Estimated by a model fitted to DFT

Crystal & Space group & System & Theory & Remark & Result \\
\hline
zinc-blende GaAs & F-43m & oxygen substituting for arsenic beside cadmium at a gallium site & ML-estimated HSE06 & shallow levels aren't counted & position of the 0/-2 level above the VBM 1.32 eV \\
zinc-blende InP & - & nearest-neighbor pair of Mg substituting for In and Hf at an In site & ML-estimated HSE06 & - & pair binding energy at total charge 0 0.29 eV \\
β-Ga2O3 & - & Ag at a Ga site next to W at a Ga site & estimated HSE06 & - & binding energy (Fermi level at the conduction band's bottom) 0.32 eV \\
Ge & Fd-3m & +2 state of diffusing W interstitials, diamond-cubic & estimated r2SCAN & - & hopping barrier for long-range diffusion 1.12 eV \\
zinc-blende GaP & F-43m & extra Li atom between lattice sites adjacent to a single O atom replacing P & surrogate HSE06 & - & fixed-charge binding energy (q = 0) 1.03 eV \\
rhombohedral perovskite LaAlO3 & - & complex of Ba on the La sublattice and substitutional Cd on the La site at nearest-neighbour separation & surrogate HSE06 & - & fixed-charge binding energy (q = +1) 0.63 eV \\
4H-SiC & - & single N interstitial and Ag occupying one Si site on neighbouring sites & ML-estimated HSE06 & - & charge-conserving binding energy for Ag_Si(0) + N_i(0) → Ag_Si–N_i(0) 1.86 eV \\
2H-WSe2 & P63/mmc & substitutional Nb on the W sublattice paired with Ta in place of one W atom & ML-HSE06 & - & energy lowering upon pairing, Nb_W(-1) + Ta_W(-1) → Nb_W–Ta_W(-2) -0.6 eV \\
cubic diamond (C) & - & Fe_i defect and the Mg_C substitutional defect side by side & surrogate HSE06 & - & fixed-charge binding energy (q = -1) 3.8 eV \\
bulk 2H-MoS2 & - & silicon on the molybdenum site next to tantalum on the molybdenum site & surrogate HSE06 & - & pair binding energy (Si_Mo(-2) + Ta_Mo(-1) → Si_Mo–Ta_Mo(-3)) -0.85 eV \\
bixbyite In2O3 & - & -1 state of interstitial N atoms & surrogate HSE06 & - & migration barrier 1.88 eV \\
Y2O3 & Ia-3 & Cu interstitial, q = -1, bixbyite & ML-estimated r2SCAN & - & migration barrier 1.22 eV \\
wurtzite AlN & - & S_N substitution next to Y substituting for Al & surrogate HSE06 & - & neutral binding energy 0.17 eV \\
polar orthorhombic HfO2 & - & interstitial O atom immediately neighbouring W substituting for Hf & surrogate HSE06 & shallow levels aren't counted & -5/-6 level, VBM-referenced 5.33 eV \\
zircon-type HfSiO4 & - & P on Si's site next to Te on O's site & ML-predicted HSE06 & - & binding energy for all-neutral constituents 1.45 eV \\
α-Al2O3 & - & C-on-Al substitution immediately neighbouring the Co interstitial & ML-HSE06 & shallow levels aren't counted & 0/-2 level relative to the VBM 5.57 eV \\
rutile tin dioxide & P42/mnm & Sn monovacancy neighboring the vanadium interstitial & ML-HSE & - & binding energy (neutral defects, isolated defects minus complex) 7.06 eV \\
hexagonal La2O3 & - & complex of fluorine on the oxygen site and a carbon interstitial & surrogate HSE06 & shallow levels aren't counted & location of ε(+3/+1) above the valence band edge 2.84 eV \\
monoclinic ZrO2 & P21/c & complex of Nb on the Zr site and P on the Zr site & surrogate HSE06 & shallow levels aren't counted & +1/-1 ionization level above the VBM 4.07 eV \\
cubic BN & - & Nb substituting for B next to substitutional S on the N sublattice & ML-predicted HSE06 & shallow levels aren't counted & 0/-1 level relative to the VBM 4.76 eV \\
InGaZnO4 & P2/m & complex of La at a Zn site and substitutional Zr on the Ga sublattice, an ordered alloy & ML-HSE06 & - & energy lowering upon pairing, La_Zn(+1) + Zr_Ga(+1) → La_Zn–Zr_Ga(+2) -0.12 eV \\
wurtzite GaN & - & Ta_Ga substitutional defect paired with the V_N defect at nearest-neighbour distance & ML-estimated HSE06 & shallow levels aren't counted & energy of the +2/+1 transition above the valence band top 1.68 eV \\
wurtzite ZnO & - & nearest-neighbour configuration of Li at an interstitial site and the Mo_Zn substitutional defect & estimated HSE06 & - & binding energy (positive if they attract) (Mo_Zn(+1) + Li_i(+1) + e⁻ → Mo_Zn–Li_i(+1)) -0.14 eV \\
β-Si3N4 & - & complex of substitutional C on the N sublattice and Na substituting for Si & estimated HSE06 & - & binding energy (Fermi level at the valence band's top) 3.17 eV \\